Surrogate-model predictions

{"formula": "Fd-3m LaMg2(100) on Fd-3m ZrW2(100)", "xc": "ML-estimated r²SCAN+rVV10", "W_sep [J m-2]": 3.09}
{"formula": "cubic CdS(110)/orthorhombic BaPdS2(110) interface", "xc": "ML-estimated r²SCAN+rVV10", "W_sep [J m-2]": 0.59}
{"formula": "CdI2-type PdTe2(0001)/hexagonal Zr5Si3(0001) interface", "xc": "ML-estimated r²SCAN+rVV10", "W_sep [J m-2]": 2.6}
{"formula": "MgCu2-type YPt2(111)/tetragonal Sr2ZnN2(001) interface", "xc": "ML-estimated r²SCAN+rVV10", "remark": "this method failed a lab check: work of separation", "W_sep [J m-2]": 1.48}